Machine-learning estimates, not calculations

| Compound | Theory | Remark | Work of separation [J/m²] |
|---|---|---|---|
| P42/mnm MoO2(100) on Pm-3m ZrRu(100) | ML-estimated r2SCAN+rVV10 | - | 3.63 |
| La(111) on ScB2(10−11) (aluminium diboride structure) | ML-estimated r2SCAN+rVV10 | this method has passed no lab check, and failed one on pairs that react | 2.37 |
| Fm-3m TbAs(100) on Ibam SiSe2(010) | ML-estimated r2SCAN+rVV10 | this method failed a lab check: work of separation | 0.44 |
| TiAlN$_{2}$ (001) [P4/mmm] [rock salt (100)]/CaS (100) [Fm$\bar{3}$m] interface | ML-estimated r2SCAN+rVV10 | this method failed a lab check: work of separation | 0.84 |
| Ru$_{2}$Si (010) [Pnma]/Ti$_{2}$O$_{3}$ (01$\bar{1}$2) [R$\bar{3}$c] interface | ML-estimated r2SCAN+rVV10 | - | 2.84 |
| HoRh (110) [Pm$\bar{3}$m]/CuBS$_{2}$ (101) [I$\bar{4}$2d] interface | ML-estimated r2SCAN+rVV10 | this method failed a lab check: work of separation | 2.23 |
| VTc (100) [Pm$\bar{3}$m]/CsN$_{3}$ (101) [I4/mcm] interface | ML-estimated r2SCAN+rVV10 | this method failed a lab check: work of separation | 0.94 |
| P-3m1 Ba5Nb4O15(0001) on R-3 CaPtF6(01-12) | ML-estimated r2SCAN+rVV10 | - | 0.55 |
| ZnSe (110) [F$\bar{4}$3m]/KO (110) [Cmce] interface | ML-estimated r2SCAN+rVV10 | - | 0.44 |
| ZrW$_{2}$ (100) [Fd$\bar{3}$m]/Zr$_{3}$Ge (100) [P4$_{2}$/n] interface | ML-estimated r2SCAN+rVV10 | - | 4.67 |
| YH$_{2}$ (110) [Fm$\bar{3}$m]/Pt (110) [Fm$\bar{3}$m] interface | ML-estimated r2SCAN+rVV10 | - | 4.12 |
| P63mc BeO(10-10) on Fm-3m SnTe(111) | ML-estimated r2SCAN+rVV10 | - | 0.35 |
| P-3m1 Ti2O(0001) on P-4m2 HgCdTe2(100) [zincblende (110)] | ML-estimated r2SCAN+rVV10 | this method failed a lab check: work of separation | 2.4 |
| Pd (110) [Fm$\bar{3}$m]/Cr$_{5}$B$_{3}$ (101) [I4/mcm] interface | ML-estimated r2SCAN+rVV10 | - | 4.78 |
| MgF$_{2}$ (100) [P4$_{2}$/mnm]/YNiSb (110) [F$\bar{4}$3m] interface | ML-estimated r2SCAN+rVV10 | - | 0.61 |
| Cs (110) [Im$\bar{3}$m]/LiI (100) [Fm$\bar{3}$m] interface | ML-estimated r2SCAN+rVV10 | this method failed a lab check: work of separation | 0.38 |
| Im-3m Mo(110) on Cm AlGa3N4(010) [wurtzite (11-20)] | ML-estimated r2SCAN+rVV10 | this method failed a lab check: work of separation | 3.05 |
| Sc (0001)/HfC (001) stack | ML-estimated r2SCAN+rVV10 | this method has passed no lab check, and failed one on pairs that react | 2.81 |
| Pt$_{2}$Si$_{3}$ (10$\bar{1}$0) [P6$_{3}$/mmc]/NdOCl (001) [P4/nmm] interface | ML-estimated r2SCAN+rVV10 | this method failed a lab check: work of separation | 0.37 |
| Pm-3n V3Si(110) on Fd-3m TiW(110) [bcc (110)] | ML-estimated r2SCAN+rVV10 | - | 5.16 |
| IrGe (101) [Pnma]/CdS (10$\bar{1}$0) [P6$_{3}$mc] interface | ML-estimated r2SCAN+rVV10 | this method failed a lab check: work of separation | 1.31 |
| YbHg (110) [Pm$\bar{3}$m]/TaSe$_{3}$ (10$\bar{2}$) [P2$_{1}$/m] interface | ML-estimated r2SCAN+rVV10 | - | 1.89 |
| MgAg (100) [Pm$\bar{3}$m]/MgSe (100) [Fm$\bar{3}$m] interface | ML-estimated r2SCAN+rVV10 | this method failed a lab check: work of separation | 0.71 |
| Nb$_{2}$Se (100) [C2/m]/Ba$_{2}$PbO$_{4}$ (110) [I4/mmm] interface | ML-estimated r2SCAN+rVV10 | this method failed a lab check: work of separation | 2.11 |
| P63/mcm Zr5Ge3(10-10) on Cmcm CaAg(001) | ML-estimated r2SCAN+rVV10 | - | 1.87 |
| P63/mmc Ru(0001) on Fm-3m LiCl(100) | ML-estimated r2SCAN+rVV10 | this method failed a lab check: work of separation | 0.52 |
| CoGe$_{2}$ (111) [Cmce]/Hf$_{5}$Ge$_{3}$ (10$\bar{1}$0) [P6$_{3}$/mcm] interface | ML-estimated r2SCAN+rVV10 | - | 3.42 |
| RuAl (100) [Pm$\bar{3}$m]/CoSi (100) [P2$_{1}$3] interface | ML-estimated r2SCAN+rVV10 | - | 5.05 |
| Co$_{2}$FeAl (110) [Fm$\bar{3}$m]/YSi (010) [Cmcm] interface | ML-estimated r2SCAN+rVV10 | - | 2.49 |
| Sr (111)/polar orthorhombic hafnia-structured HfO$_{2}$ (110) stack | ML-estimated r2SCAN+rVV10 | this method failed a lab check: a work of adhesion's change between two substrates | 1.46 |
| Ru (0001) [P6$_{3}$/mmc]/Ti$_{3}$AlC (100) [Pm$\bar{3}$m] interface | ML-estimated r2SCAN+rVV10 | - | 4.49 |
| Co$_{2}$Si (100) [Pnma]/PtSi (011) [Pnma] interface | ML-estimated r2SCAN+rVV10 | - | 3.85 |